Estimates for ideal, clean interfaces

surrogate r2SCAN+rVV10 run on tetragonal Ta2Ni(101)/tetragonal NbPd3(101) finished: work per unit area to separate the interface into two free surfaces = 5.5 J m-2
surrogate r2SCAN+rVV10 run on cubic Fe(110)/hexagonal SrAgP(10-10) (remark: this method failed a lab check: work of separation) finished: work per unit area to separate the interface into two free surfaces = 1.95 J m-2
surrogate r2SCAN+rVV10 run on orthorhombic PtGe2(110)/cubic Fe4N(111) finished: work per unit area to separate the interface into two free surfaces = 2.93 J m-2
surrogate r2SCAN+rVV10 run on hexagonal ZrNi3(0001)/cubic TiRu(111) finished: work per unit area to separate the interface into two free surfaces = 4.01 J m-2
surrogate r2SCAN+rVV10 run on Imm2 Cu2SnTe3(010) on R-3m Bi2Se3(0001) (remark: this method failed a lab check: work of separation) finished: work per unit area to separate the interface into two free surfaces = 0.21 J m-2
surrogate r2SCAN+rVV10 run on Ba(110) on Mo2C(110) (ζ-Fe2N structure) (remark: this method has passed no lab check, and failed one on pairs that react) finished: reversible work per unit area to separate the interface into two free surfaces = 2.1 J m-2
surrogate r2SCAN+rVV10 run on C15 LuIr2(100)/fcc Cu(111) finished: work per unit area to separate the interface into two free surfaces = 3.64 J m-2
surrogate r2SCAN+rVV10 run on film of Pb(001) on wolframite-type InTaO4(010) (remark: this method failed a lab check: a work of adhesion's change between two substrates) finished: reversible work per unit area to separate the interface into two free surfaces = 0.63 J m-2
surrogate r2SCAN+rVV10 run on cubic Ca(111)/hexagonal Ti2InN(0001) finished: work per unit area to separate the interface into two free surfaces = 2.23 J m-2
surrogate r2SCAN+rVV10 run on tetragonal GeO2(100)/hexagonal CuScO2(10-10) finished: work per unit area to separate the interface into two free surfaces = 0.51 J m-2
surrogate r2SCAN+rVV10 run on β-Mo2N(101)/B27-TiB(210) finished: work per unit area to separate the interface into two free surfaces = 4.55 J m-2
surrogate r2SCAN+rVV10 run on antifluorite Ir2P(110)/fcc Ni(110) finished: work per unit area to separate the interface into two free surfaces = 3.83 J m-2
surrogate r2SCAN+rVV10 run on Fm-3m Ni(111) on P42/mnm V8N(100) finished: work per unit area to separate the interface into two free surfaces = 5.49 J m-2
surrogate r2SCAN+rVV10 run on tetragonal Na2HgO2(001)/TiSi2-type RuAl2(111) finished: work per unit area to separate the interface into two free surfaces = 1.6 J m-2
surrogate r2SCAN+rVV10 run on I4/mcm Hf2Ge(211) on Fm-3m ThP(100) finished: work per unit area to separate the interface into two free surfaces = 2.02 J m-2
surrogate r2SCAN+rVV10 run on tetragonal InGaAs2(100) [zincblende (110)]/perovskite GdScO3(001) finished: work per unit area to separate the interface into two free surfaces = 1.4 J m-2
surrogate r2SCAN+rVV10 run on B2 TiRe(110)/cubic AuZn(110) finished: work per unit area to separate the interface into two free surfaces = 4.3 J m-2
surrogate r2SCAN+rVV10 run on tetragonal Fe2B(001)/orthorhombic Nb5B6(010) finished: work per unit area to separate the interface into two free surfaces = 4.57 J m-2
surrogate r2SCAN+rVV10 run on cubic Pd16S7(110)/tetragonal RbAgO(101) (remark: this method failed a lab check: work of separation) finished: work per unit area to separate the interface into two free surfaces = 0.69 J m-2
surrogate r2SCAN+rVV10 run on cubic LaPb3(111)/rhombohedral TlBiS2(0001) (remark: this method failed a lab check: work of separation) finished: work per unit area to separate the interface into two free surfaces = 0.39 J m-2
surrogate r2SCAN+rVV10 run on C15 HfMo2(111)/cubic HoTl(110) finished: work per unit area to separate the interface into two free surfaces = 3.39 J m-2
surrogate r2SCAN+rVV10 run on cubic LaRh2(110)/cubic TiIr3(110) finished: work per unit area to separate the interface into two free surfaces = 4.88 J m-2
surrogate r2SCAN+rVV10 run on Ir(001) on RuSi(110) (caesium chloride structure) (remark: this method has passed no lab check, and failed one on pairs that react) finished: reversible work per unit area to separate the interface into two free surfaces = 4.71 J m-2
surrogate r2SCAN+rVV10 run on orthorhombic RuB2(100)/cubic Rb2O(111) (remark: this method failed a lab check: work of separation) finished: work per unit area to separate the interface into two free surfaces = 0.67 J m-2